Surrogate-model predictions

Q: What does surrogate HSE06 give for a Mn–Se defect pair (Mnᵢ–Se_O) in ferroelectric orthorhombic HfO₂ (remark: shallow levels aren't counted)?
A: The (5+/4+) CTL above the VBM is 1.27 eV.